Values estimated by a neural network (not calculations):

ML-r2SCAN meta-GGA run on LaGdZr2O7 [Imma, No. 74], interchange of one Gd atom and one La atom, charge: 0 finished: energy required to interchange two atoms on nearby lattice sites = -0.04 eV
ML-r2SCAN meta-GGA run on Y7Al3Cu21Pd5 [R3m, No. 160], interchange of one Cu atom and one Y atom, charge: 0 finished: energy required to interchange two atoms on nearby lattice sites = 1.41 eV
ML-r2SCAN meta-GGA run on Mg4B3N [Pm-3m], B and N on each other's sites, charge: 0 finished: energy required to interchange two atoms on nearby lattice sites = 0.91 eV
ML-r2SCAN meta-GGA run on ZnInAlO4 [Cmcm, No. 63], interchange of one Al atom and one Zn atom, charge: 0 finished: energy required to interchange two atoms on nearby lattice sites = 0.77 eV
ML-r2SCAN meta-GGA run on TiMnCrAs4Ru [Cmcm, No. 63], interchange of one Mn atom and one Cr atom, charge: 0 finished: energy required to interchange two atoms on nearby lattice sites = 0.30 eV
ML-r²SCAN+rVV10 run on In2TeSe4 [I4/m, No. 87], interchange of one In atom and one Te atom, charge: 0 finished: energy required to interchange two atoms on nearby lattice sites = 2.03 eV
ML-r²SCAN+rVV10 run on CsAgCdTe2 [I-4m2, No. 119], interchange of one Cs atom and one Ag atom, charge: 0 finished: energy required to interchange two atoms on nearby lattice sites = 2.63 eV
ML-r2SCAN meta-GGA run on Y2BeC2 [I4/mmm, No. 139], interchange of one C atom and one Be atom, charge: 0 finished: energy required to interchange two atoms on nearby lattice sites = 2.06 eV
ML-r2SCAN meta-GGA run on LaOS [Cmce], O and S on each other's sites, charge: 0 finished: energy required to interchange two atoms on nearby lattice sites = 3.27 eV
ML-r2SCAN meta-GGA run on HfSnSi [P4/nmm, No. 129], interchange of one Sn atom and one Si atom, charge: 0 finished: energy required to interchange two atoms on nearby lattice sites = 0.45 eV
ML-r2SCAN meta-GGA run on Sc3HfCu4 [R-3m, No. 166], interchange of one Sc atom and one Hf atom, charge: 0 finished: energy required to interchange two atoms on nearby lattice sites = -0.03 eV
ML-r2SCAN meta-GGA run on LaNbAl4 [Cmcm, No. 63], interchange of one Al atom and one Nb atom, charge: 0 finished: energy required to interchange two atoms on nearby lattice sites = 1.32 eV
ML-r2SCAN meta-GGA run on MnCo4Sn6 [Cm], Sn and Co on each other's sites, charge: 0 finished: energy required to interchange two atoms on nearby lattice sites = 1.76 eV
ML-r2SCAN meta-GGA run on Sc2BiIr2Pt [I4/mmm, No. 139], interchange of one Ir atom and one Sc atom, charge: 0 finished: energy required to interchange two atoms on nearby lattice sites = 2.75 eV
ML-r2SCAN meta-GGA run on SrMg2Zn2 [P4/nmm, No. 129], interchange of one Mg atom and one Zn atom, charge: 0 finished: energy required to interchange two atoms on nearby lattice sites = 0.11 eV
ML-r2SCAN meta-GGA run on Ca6InN5 [P63/mcm, No. 193], interchange of one Ca atom and one In atom, charge: 0 finished: energy required to interchange two atoms on nearby lattice sites = 2.34 eV